Estimates from a network trained on simulations for known or invented materials (not first-principles results):

## Al0.125Ga0.875P/GaAs on GaP(110)
ML-HSE06 with spin–orbit coupling results
remark: this method failed a lab check
hole barrier from Al0.125Ga0.875P into GaAs: -0.85 eV